Estimates, from a fitted model

Columns: ML-estimated volume per atom V₀ [Å³]; ML-estimated melting point [K]; ML-estimated highest optical mode frequency [cm⁻¹]
Pb3KAsO6 | 18.3, 1100, 804
intermetallic AgIn2Ni | 18.7, 950, 212
dysprosium copper germanide (DyCu2Ge2) | 16.7, 1500, 291
CdH3C4O2N2 | 11.2, 590, 2994
O6RuSr3Y | 14.3, 2000, 638
H12In2C6S3Cl6 | 15.7, 400, 2981
intermetallic LaGdAu2 | 25, 1700, 136
La2NBr3 | 27, 1300, 396